Neural-network predictions for real and hypothetical materials (not first-principles results)

At the ML-DFT (r2SCAN) level, tetragonal CeIr2Sc10 (space group #97) shows an interband part of Im ε(ω) at a photon energy of 0.75 eV of 45.1. According to ML-DFT (r2SCAN), Zr14AlGa4Cu3 (space group C2/m) has an interband part of Im ε(ω) at a photon energy of 0.75 eV of 53. According to ML-DFT (r2SCAN), orthorhombic Sr6CaZrCu6Ag5 (space group #63) has an interband part of Im ε(ω) at a photon energy of 0.75 eV of 48.9. At the ML-DFT (r2SCAN) level, Zr4RuRh3 (space group Fmmm) shows an interband part of Im ε(ω) at a photon energy of 0.75 eV of 36.0. According to ML-DFT (r2SCAN), triclinic MgFeIr2 (space group #2) has an interband part of Im ε(ω) at a photon energy of 0.75 eV of 46.5. At the ML-r2SCAN+rVV10 level, tetragonal Sr2SnSb2 (space group #127) shows an interband part of Im ε(ω) at a photon energy of 0.75 eV of 26.0. According to ML-DFT (r2SCAN), tetragonal Th2GeO2 (space group #139) has an interband part of Im ε(ω) at a photon energy of 0.75 eV of 5.7. At the ML-DFT (r2SCAN) level, orthorhombic NiIn3Ge2 (space group #65) shows an interband part of Im ε(ω) at a photon energy of 0.75 eV of 72. At the ML-DFT (r2SCAN) level, rhombohedral La2Cu5Fe12 (space group #166) shows an interband part of Im ε(ω) at a photon energy of 0.75 eV of 60. According to ML-DFT (r2SCAN), tetragonal Se2Ni4VSi3 (space group #115) has an interband part of Im ε(ω) at a photon energy of 0.75 eV of 28.8. At the ML-DFT (r2SCAN) level, Hf2Ru (space group I4/mmm) shows an interband part of Im ε(ω) at a photon energy of 0.75 eV of 30.4. According to ML-r2SCAN+rVV10, Sn6Ge2Te2MoPd (space group Cm) has an interband part of Im ε(ω) at a photon energy of 0.75 eV of 25.8. At the ML-DFT (r2SCAN) level, rhombohedral Y16TiSi2Ni2Ir2 (space group #160) shows an interband part of Im ε(ω) at a photon energy of 0.75 eV of 41.3. According to ML-DFT (r2SCAN), orthorhombic Ba2Al4Tl3In2Pt2 (space group #63) has an interband part of Im ε(ω) at a photon energy of 0.75 eV of 46.6. According to ML-r2SCAN+rVV10, La3NI3 (space group I4132) has an interband part of Im ε(ω) at a photon energy of 0.75 eV of 19.2. According to ML-DFT (r2SCAN), tetragonal MgCo4In2 (space group #139) has an interband part of Im ε(ω) at a photon energy of 0.75 eV of 38.6.